Estimated by a model fitted to DFT

ML-HSE06 predicts that the Nb-on-Zr substitution paired with a single Na interstitial at nearest-neighbour distance in baddeleyite (ZrO2) has a binding energy for E_F pinned at the conduction band's bottom of 0.31 eV.